These calculated values have been blurred a little, so none is exact.

The table lists the approximate r2SCAN migration barrier (within the (0 0 1) plane) for Au migration by the interstitial mechanism in AlN (P63mc, wurtzite, charge -1) as about 0.78 eV.
Our approximate r2SCAN estimate of the migration barrier (within the (1 0 0) plane) for P migration by the interstitial mechanism in HfO2 (P21/c, monoclinic, charge +5) is about 1.91 eV.
As for Au diffusing interstitially in Y3Al5O12 (No. 230, garnet, charge state -1) (remark: r2SCAN's barrier changed by +0.37 eV from the smaller supercell to the larger, so it may not be converged in the cell's size; In r2SCAN a form with the displaced host atom further from the guest, or the host further rearranged, lies up to 0.9 eV below the lowest compact form), the migration barrier (in all three dimensions) with approximate r2SCAN comes out at 1.21 eV.
Result for Zr migration by the vacancy mechanism in GeO2 (P42/mnm, rutile, on Ge's site, paired with a vacancy of Ge, charge -4), approximate r2SCAN level, migration barrier (along [1 1 0]): about 3.39 eV.
The entry for Ag diffusing interstitially in YF3 (No. 62, orthorhombic, charge state +1) records the approximate r2SCAN migration barrier (along [0 1 0]) as 0.37 eV.
With exchange and correlation described by approximate HSE06, the migration barrier (within the (1 -1 0) plane) for Ar diffusing interstitially in SrTiO3 (No. 140, tetragonal, charge state 0) is 0.67 eV.
Based on approximate r2SCAN, the migration barrier (within the (0 0 1) plane) for Si diffusing interstitially in Al2O3 (No. 167, corundum, charge state 0) is estimated at about 2.1 eV.
